Ca2Pd4As3(001) surface (I-4m2)
functional: ML-r2SCAN meta-GGA
E_surf: 0.94 J m-2

Rb6Fr7(10-12) surface (P6_3/mmc)
functional: ML-r2SCAN+rVV10
E_surf: 0.12 J m-2